# Properties predicted by machine learning for known or invented materials (not simulated directly)

We ran ML-r²SCAN with HSE06's shift on Si$_{0.49}$Al$_{0.33}$La$_{0.18}$O$_{0.698}$N$_{0.698}$ glass (remark: a learned potential made the glass; this method failed a lab check) and found that its estimated E$_{Tauc}$ is 4.6 eV. When Si$_7$Se$_{55}$Te$_{38}$ glass is calculated with ML-r²SCAN with HSE06's shift (remark: a learned potential made the glass; this method failed a lab check), the estimated E$_{Tauc}$ is 0.9 eV. When 29.9Ta$_2$O$_5$–35.1SiO$_2$–35.1HfO$_2$ glass (mol%) is calculated with ML-r²SCAN with HSE06's shift (remark: a learned potential made the glass; this method failed a lab check), the estimated E$_{Tauc}$ is 5.0 eV. We ran ML-r²SCAN with HSE06's shift on amorphous Al70C30 oxide (remark: a learned potential made the glass; this method failed a lab check) and found that its estimated E$_{Tauc}$ is 5.9 eV. When Nb$_3$Te$_{94}$Se$_3$ glass is calculated with ML-r²SCAN with HSE06's shift (remark: a learned potential made the glass; this method failed a lab check), the estimated E$_{Tauc}$ is 0.5 eV. We ran ML-r²SCAN with HSE06's shift on Al$_{21}$S$_{18}$Zr$_{41}$Se$_{20}$ glass (remark: a learned potential made the glass; this method failed a lab check) and found that its estimated E$_{Tauc}$ is 2.6 eV. When In$_4$Te$_{91}$Se$_5$ glass is calculated with ML-r²SCAN with HSE06's shift (remark: a learned potential made the glass; this method failed a lab check), the estimated E$_{Tauc}$ is 0.5 eV. When amorphous As17Ti9Se74 is calculated with ML-r²SCAN with HSE06's shift (remark: a learned potential made the glass; this method failed a lab check), the estimated E$_{Tauc}$ is 1.5 eV. When La$_{47}$Ge$_{30}$S$_{23}$ glass is calculated with ML-r²SCAN with HSE06's shift (remark: a learned potential made the glass; this method failed a lab check), the estimated E$_{Tauc}$ is 2.1 eV. When 35.4Y$_2$O$_3$–18.5B$_2$O$_3$–26.2ZrO$_2$–20SiO$_2$ glass (mol%) is calculated with ML-r²SCAN with HSE06's shift (remark: a learned potential made the glass; this method failed a lab check), the estimated E$_{Tauc}$ is 5.6 eV. We ran ML-r²SCAN with HSE06's shift on Ge$_{15}$Se$_{55}$As$_{30}$ glass (remark: a learned potential made the glass; this method failed a lab check) and found that its estimated E$_{Tauc}$ is 1.6 eV. We ran ML-r²SCAN with HSE06's shift on amorphous Si55N45 oxynitride with 65% N (remark: a learned potential made the glass; this method failed a lab check) and found that its estimated E$_{Tauc}$ is 3.9 eV. When 59.4GeO$_2$–26.3TiO$_2$–10.3Ga$_2$O$_3$–4Ta$_2$O$_5$ glass (mol%) is calculated with ML-r²SCAN with HSE06's shift (remark: a learned potential made the glass; this method failed a lab check), the estimated E$_{Tauc}$ is 4.6 eV. When 74.2SiO$_2$–11.3B$_2$O$_3$–10.1Al$_2$O$_3$–4.4Nb$_2$O$_5$ glass (mol%) is calculated with ML-r²SCAN with HSE06's shift (remark: a learned potential made the glass; this method failed a lab check), the estimated E$_{Tauc}$ is 5.0 eV. When Ge$_{29}$P$_{26}$Se$_{45}$ glass is calculated with ML-r²SCAN with HSE06's shift (remark: a learned potential made the glass; this method failed a lab check), the estimated E$_{Tauc}$ is 1.2 eV. When Si$_{0.63}$Al$_{0.24}$La$_{0.13}$O$_{1.167}$N$_{0.432}$ glass is calculated with ML-r²SCAN with HSE06's shift (remark: a learned potential made the glass; this method failed a lab check), the estimated E$_{Tauc}$ is 5.4 eV.